# ML estimates for known or invented materials

ML-r2SCAN with HSE06 band edges gives Si(001) covered by ZrRu2, with segregated As (remark: this method failed a lab check) an n-type Schottky barrier of 0.38 eV. ML-r2SCAN with HSE06 band edges predicts that PdCu3 on GaN(0001) (remark: this method failed a lab check) has an n-type Schottky barrier of 1.26 eV. ML-r2SCAN with HSE06 band edges predicts that GaSb(001) covered by V3Pd (remark: this method failed a lab check) has an n-type Schottky barrier of 0.46 eV. ML-r2SCAN with HSE06 band edges gives GaN(0001) covered by CuAl (remark: this method failed a lab check) an n-type Schottky barrier of 0.58 eV. ML-r2SCAN with HSE06 band edges gives 6H-SiC(0001) covered by RhSi (remark: this method failed a lab check) an n-type Schottky barrier of 1.36 eV. ML-r2SCAN with HSE06 band edges gives Si(110) covered by Sc2Pt (remark: this method failed a lab check) an n-type Schottky barrier of 0.30 eV. ML-r2SCAN with HSE06 band edges predicts that 6H-SiC(0001) covered by Pd2B (remark: this method failed a lab check) has an n-type Schottky barrier of 1.32 eV. ML-r2SCAN with HSE06 band edges gives 4H-SiC(000-1) covered by Hf2Ga3 (remark: this method failed a lab check) an n-type Schottky barrier of 1.34 eV. ML-r2SCAN with HSE06 band edges gives Co2Si on InP(001) (remark: this method failed a lab check) an n-type Schottky barrier of 0.37 eV. ML-r2SCAN with HSE06 band edges predicts that GaN(0001) covered by FeNi3 (remark: this method failed a lab check) has an n-type Schottky barrier of 1.47 eV. ML-r2SCAN with HSE06 band edges gives ZnO(0001) covered by RhPb2 (remark: this method failed a lab check) an n-type Schottky barrier of -0.53 eV. ML-r2SCAN with HSE06 band edges gives H-terminated diamond(001) covered by HfRh3 (remark: this method failed a lab check) an n-type Schottky barrier of 4.56 eV. ML-r2SCAN with HSE06 band edges gives β-Ga2O3(001) covered by PdSn4 (remark: this method failed a lab check) an n-type Schottky barrier of 0.95 eV. ML-r2SCAN with HSE06 band edges predicts that AlN(000-1) covered by Nb3Os (remark: this method failed a lab check) has an n-type Schottky barrier of 2.15 eV. ML-r2SCAN with HSE06 band edges predicts that InGaP2(001) covered by CuZn (remark: this method failed a lab check) has an n-type Schottky barrier of 0.89 eV. ML-r2SCAN with HSE06 band edges predicts that GaN(0001) covered by TiAl3 (remark: this method failed a lab check) has an n-type Schottky barrier of 0.34 eV. ML-r2SCAN with HSE06 band edges predicts that Ga2AsSb(001) covered by Zr2Si (remark: this method failed a lab check) has an n-type Schottky barrier of 0.09 eV. ML-r2SCAN with HSE06 band edges gives Si(001) covered by Co2Si, with segregated Se (remark: this method failed a lab check) an n-type Schottky barrier of 0.45 eV. ML-r2SCAN with HSE06 band edges gives ZnO(000-1) covered by Ru2B3 (remark: this method failed a lab check) an n-type Schottky barrier of 0.04 eV. ML-r2SCAN with HSE06 band edges gives CoZn13 on AlGaN2(0001) (remark: this method failed a lab check) an n-type Schottky barrier of 1.75 eV. ML-r2SCAN with HSE06 band edges predicts that InGaAs2(001) covered by Rh3Se8 (remark: this method failed a lab check) has an n-type Schottky barrier of -0.02 eV. ML-r2SCAN with HSE06 band edges predicts that Ge(110) covered by ZrIr3 (remark: this method failed a lab check) has an n-type Schottky barrier of 0.52 eV. ML-r2SCAN with HSE06 band edges gives diamond(001) covered by Sr (remark: this method failed a lab check) an n-type Schottky barrier of 4.24 eV.